SrAu2Ga2 (P4/nmm) by ML-r²SCAN => resistivity ρ at 300 K 31 uOhm cm